Every entry in this file is a machine-learned estimate of what the listed functional would return, not a calculated or measured result. Some random noise has been added.

The estimated r2SCAN+rVV10 data give the interfacial work of separation for an interface holding 0.41 ML of C between TiN(001) and Al-ended 211 MAX-type Ti2AlC(0001) (remark: this method has passed no lab check, and failed one on pairs that react) as about 0.45 J/m2.
Note that the estimated r2SCAN relaxed work of adhesion for Na(110) deposited over N at a dose of 1.4e15 cm^-2 on B-ended TiB2(0001) (aluminium diboride structure) (remark: not checked against measurements) is 1.6 J/m².
Note that the estimated r2SCAN+rVV10 relaxed work of separation (impurity left on the energetically preferred surface) for the interface between Mg(0001) and anti-rutile-type Ti2N(111) containing 1.07 ML of N (remark: this method has passed no lab check, and failed one on pairs that react) is 1.61 J/m².
Our estimated r2SCAN estimate of the relaxed interfacial work of separation for rock salt-type LiF(001) covered first with Cr at a coverage of 1/4 ML and then with CuAu(101) (remark: not checked against measurements) is about 0.75 J/m2.
Estimated r2SCAN | bixbyite-type Sc2O3(110) coated with Na(110), with 11.0 atoms/nm² of F at the boundary (remark: not checked against measurements) | relaxed work of separation (cost per unit area of detaching the film, with the impurity on the more favourable face) | about 1.3 J/m²
The estimated r2SCAN number for the relaxed work of separation (cost per unit area of detaching the film, with the impurity on the more favourable face) of the Sb(0001)/Nb-ended aluminium diboride-type NbB2(0001) interface with Cl at an areal density of 11.1 nm^-2 (remark: not checked against measurements) is 0.2 J/m².
The table lists the estimated r2SCAN work of adhesion (energy per area to part the interface into relaxed surfaces, leaving the impurity where the energy is lower) for TiN(001) in contact with MnP-type NiGe(111) across an interface containing 11.0 atoms of C per square nanometre (remark: not checked against measurements) as 0.4 J/m².
